rhombohedral Zn4In2Sb2Se5S5 in #160 | ML-r2SCAN+rVV10 | bulk modulus B 45.8 GPa
trigonal RaV7Ga2As2O13 in #147 | ML-DFT (r2SCAN) | predicted bandgap energy 0.00 eV
La3TiN4F in Pnma, (100) surface, from the bulk band edges | ML-hybrid DFT (HSE06) | ionization energy 4.42 eV
crystalline TiC/amorphous HfSiO4 interface | ML-DFT (r2SCAN) (remark: a learned potential made the glass) | ideal work of separation with unrelaxed surfaces 1.02 J/m^2
SrHfTe3 in Pnma, neutral Sr vacancy, Sr-rich | ML-DFT (r2SCAN) | E_form 4.51 eV
SbTeSeS glass (atomic ratio Sb:Te:Se:S = 16:30:12:42) | ML-r2SCAN+rVV10 (remark: a learned potential made the glass) | Young's modulus of elasticity 18.0 GPa
triclinic Yb11Nb3O24 in #1, F(O) center | an ML model of the study of a defect (r2SCAN, against HSE06's band edges) (remark: further charges may be stable) | ΔE_f of the defect at midgap under optimal growth conditions for its formation -0.65 eV
orthorhombic Sr2BiInS5 in #36 | ML-r2SCAN+rVV10 (remark: without LO-TO splitting) | highest phonon wavenumber at q = 0 (without LO–TO splitting) 352 cm^-1
rhombohedral Ca3ScRhO6 (10-14) in #167 | ML-DFT (r2SCAN) | ionization energy 3.55 eV
ZrO(NO2)2 in P21/m, (20-1) surface, from the bulk band edges | ML-hybrid DFT (HSE06) | ionization energy 8.39 eV
amorphous Si66Ca34 oxynitride with 62% N | ML-r2SCAN+rVV10 (remark: a learned potential made the glass) | dens. 2.92 g/cm³
monoclinic CuLiCl4 in #15 | ML-r2SCAN+rVV10 | effective mass of holes 3.05 m₀
Bi2O2Se(103) on hexagonal Co(0001) | ML-r2SCAN+rVV10 (remark: this method failed a lab check) | work of separation W_sep 1.77 J/m^2
trigonal TaTe2 (0001) in #164 | ML-r2SCAN+rVV10 | E_vac − E_F 4.55 eV
tetragonal Li2CuVSe4 (001) in #111 | ML-DFT (r2SCAN) | ionization energy 4.55 eV
monoclinic TbZr4N6 in #12 | ML-DFT (r2SCAN) | elastic shear modulus 129 GPa
tetragonal ZrSn2O6 in #136 | ML-r2SCANh (remark: without LO-TO splitting) | highest phonon wavenumber at q = 0 (without LO–TO splitting) 782 cm^-1
AlZr/amorphous Al2O3 interface, with 2 O/nm² at the interface | ML-DFT (r2SCAN) (remark: a learned potential made the glass; this method failed a lab check) | EWF 3.74 eV
triclinic Sr3SiSn2N6 in #1, Sr(i) center | ML-hybrid DFT (HSE06) (remark: further charges may be stable) | ε(+1/0) − E_v 2.46 eV
monoclinic AgLi5F6 in #12 | ML-hybrid DFT (HSE06) | predicted bandgap energy 5.06 eV
Ca16Hf6TiGe9N32 in C2/m | ML-DFT (r2SCAN) | elastic shear modulus 109 GPa
triclinic CaSc13Ga2GeN19 in #2, Ga(Ge) center | ML-hybrid DFT (HSE06) (remark: further charges may be stable) | acceptor ionization energy (0/-1) 0.13 eV
orthorhombic Sc2Cu4TeMo2P5 in #71 | ML-DFT (r2SCAN) | room-temperature resistivity 60 micro-ohm cm
monoclinic Cs2SrCaZn2P2O10 in #4, N(O) center | ML-hybrid DFT (HSE06) (remark: further charges may be stable) | ε(+1/0) − E_v 0.75 eV
Li2Ca3Te4 in R-3m, (0001) surface | ML-DFT (r2SCAN) | ionization energy 4.51 eV
tetragonal Y5Se4 in #87 | ML-DFT (r2SCAN) | plasma frequency ω_p 2.36 eV
Ta15.7Si15.1O69.3 glass | ML-DFT (r2SCAN) (remark: a learned potential made the glass) | formation energy -2.93 eV atom⁻¹
Ge22.9Ta8.9O68.2 glass | ML-r2SCAN+rVV10 (remark: a learned potential made the glass) | Young's modulus of elasticity 60 GPa
double-layer Th2AsTe2 | ML-r2SCAN+rVV10 (remark: this method failed a lab check) | ideal work of separation 0.271 J/m^2
Al17.6B9.5W8.1O64.9 glass | ML-r2SCAN+rVV10 (remark: a learned potential made the glass) | dens. 3.90 g/cm³
cubic AgGaAl in #216 | ML-DFT (r2SCAN) | formation enthalpy 0.06 eV atom⁻¹
triclinic Y5Ga3Ti3O18 in #2 | ML-DFT (r2SCAN) | formation enthalpy -3.29 eV atom⁻¹